Crystal; Symmetry; System; Theory; Remark; Result
orthorhombic SrSnO₃ (strontium stannate); Pnma; F_O; ML-HSE06; further charges may be stable; (+/0) donor level below the conduction band 0.02 eV
UNi2Ga3; P6/mmm; -; ML-r²SCAN; -; atomic volume 15.5 A^3/atom